Machine-learning estimates, not calculations

[ML-estimated HSE06] GaN, Mn–Hf defect pair (MnGa–HfGa): Eb (EF at the CBM, energy cost of separating the pair) = 0.62 eV